Properties predicted by machine learning for real and hypothetical materials (not first-principles results).

Crystal & Space group & System & Method & Remark & Result \\
\hline
cubic SrS(100)/tetragonal Bi2O2Se(103) junction & - & - & ML-r2SCAN+rVV10 & this method failed a lab check & work of separation 0.73 J/m² \\
BiFGa2O5Pb & No. 83 & - & ML-DFT (r2SCAN) & - & shear modulus 29.9 GPa \\
CH5BrTeZn & No. 61 & - & ML-r2SCAN+rVV10 & - & bulk modulus 11.8 GPa \\
GaSb/AlAsSb (Sb content 25%) heterojunction, pseudomorphic on In0.25Al0.75As(001) & - & - & ML-HSE06 + SOC & this method failed a lab check & hole barrier from the first layer into the second 1.23 eV \\
Cr4GeS2Se2 & No. 164 & - & ML-r2SCAN+D4 & - & energy of formation -0.66 eV per atom \\
CoNi3(0 1 2) slab & No. 47 & - & ML-r2SCAN+rVV10 & - & work function 4.91 eV \\
GaN–amorphous TmAlO3 interface & - & - & ML-r2SCAN with hybrid band edges & a learned potential made the glass; this method failed a lab check; 4f levels left out & electron barrier 1.95 eV \\
Cr(110) on HfSiO4(100) (zircon structure) & - & - & ML-r2SCAN+rVV10 with HSE06 band edges & - & electron barrier 2.50 eV \\
amorphous Sc2O3-BaO-Ta2O5 (32.3 mol% Sc2O3 and 21.5 mol% Ta2O5, balance BaO) & - & - & ML-r2SCAN+rVV10 & a learned potential made the glass & Young's modulus 78 GPa \\
Co3Al & Fm-3m & - & ML-DFT (PBEsol) & - & resistivity at 300 K 6.6 μΩ cm \\
GaAsSb (Sb content 56.25%)/ZnSTe (Te content 68.75%) heterojunction, pseudomorphic on InP(001) & - & - & ML-HSE06 + SOC & this method failed a lab check & hole barrier from the first layer into the second 0.70 eV \\
Zn4Cu6HgGe3Se9S5 & Cm & (001) surface & ML-DFT (r2SCAN) & - & surface energy 0.39 J/m² \\
LaHf6Al5Ni2 & Cmcm & (010) surface & ML-DFT (r2SCAN) & - & work function 2.88 eV \\
film of rhombohedral Ni3Se2(01-12) on cubic Mg2Ge(110), coincidence cell 2 & - & - & ML-r2SCAN+rVV10 with HSE06 band edges & this method failed a lab check & electron barrier 0.23 eV \\
amorphous As43Te42Sb15 & - & - & ML-r2SCAN with HSE06's shift & a learned potential made the glass; this method failed a lab check & estimated Tauc gap 0.62 eV \\
AlNi6Sn(1 1 2) slab & No. 123 & - & ML-DFT (r2SCAN) & - & surface energy 1.82 J/m² \\
rhombohedral RbLuS2(10-14)/cubic CdS(110) stack & - & - & ML-r2SCAN+rVV10 with HSE06 band edges & - & valence offset (film less substrate) 0.21 eV \\
Al0.25Ga0.75As0.0625Sb0.9375/In0.25Al0.375Ga0.375Sb heterojunction, pseudomorphic on In0.125Al0.875Sb(001) & - & - & ML-HSE06 + SOC & this method failed a lab check & hole barrier from the first layer into the second 0.08 eV \\
K2LiIrH6 & Fm-3m & - & ML-hybrid DFT (HSE06) & - & estimated band gap 4.56 eV \\
K4MgF6 & R-3c & (10-11) surface & ML-r2SCAN+rVV10 & - & surface energy 0.55 J/m² \\
Ge3N5Sc(1 1 0) slab & No. 87 & - & ML-DFT (r2SCAN) & - & surface energy 1.32 J/m² \\
Ba0.5Pb0.5SnO3/CaSnO3 heterojunction, pseudomorphic on Ba0.5Pb0.5SnO3(001) & - & - & an ML model of a dielectric-dependent hybrid + SOC & this method failed a lab check & electron barrier from the first layer into the second 0.73 eV \\
amorphous SiO2/HfO2 with a mixed-oxide dipole layer (50% Mo, 50% Zr, 10.9×10¹⁴ cations/cm²) & - & - & ML-DFT (r2SCAN) & a learned potential made the glass; this method failed a lab check; the HfO2 is largely crystalline & threshold shift -0.177 V \\
cubic InP(110)/hexagonal MgMoN2(0001) stack & - & - & ML-r2SCAN+rVV10 with HSE06 band edges & - & valence offset (film less substrate) -1.42 eV \\